Learned estimates of DFT results for real and hypothetical materials (not calculations):

Y5C3As (No. 55) by ML-r2SCAN => estimated band gap 0.00 eV